| crystal | space group | theory | average electron effective mass [m₀] |
|---|---|---|---|
| AgIrCl4 | C2/m | ML-r2SCAN+rVV10 | 1.19 |
| BaGe2Br6 | C2/m | ML-r2SCAN+rVV10 | 0.54 |
| CsTlWF6 | P-31c | ML-r2SCAN+U | 26.8 |
| YVRh2Sb2 | C2 | ML-r2SCAN meta-GGA | 1.64 |